{"compound": "amorphous Ge51B43Al6 oxynitride with 18% N", "method": "ML-r²SCAN+rVV10", "remark": "a learned potential made the glass", "mass density [g/cm^3]": 3.21}
{"compound": "non-crystalline 68.7SnO2–22.7In2O3–8.6ZnO (mol%)", "method": "ML-r²SCAN+rVV10", "remark": "a learned potential made the glass", "mass density [g/cm^3]": 6.66}
{"compound": "amorphous Al50Lu28K12Si10 oxide", "method": "ML-r²SCAN+rVV10", "remark": "a learned potential made the glass", "mass density [g/cm^3]": 4.79}
{"compound": "non-crystalline 68.2SiO2–13.6K2O–18.2GeO2 (mol%)", "method": "ML-r²SCAN+rVV10", "remark": "a learned potential made the glass", "mass density [g/cm^3]": 2.53}
{"compound": "non-crystalline TaO1.224N0.851", "method": "ML-r²SCAN+rVV10", "remark": "a learned potential made the glass", "mass density [g/cm^3]": 8.81}
{"compound": "amorphous B51Co27Si22 oxide", "method": "ML-r²SCAN+rVV10", "remark": "a learned potential made the glass", "mass density [g/cm^3]": 2.65}
{"compound": "amorphous Si41Al27Ti20Zn12 oxide", "method": "ML-r²SCAN+rVV10", "remark": "a learned potential made the glass", "mass density [g/cm^3]": 3.00}
{"compound": "non-crystalline 29.9Ta2O5–29.9TiO2–27.3SiO2–13HfO2 (mol%)", "method": "ML-r²SCAN+rVV10", "remark": "a learned potential made the glass", "mass density [g/cm^3]": 5.89}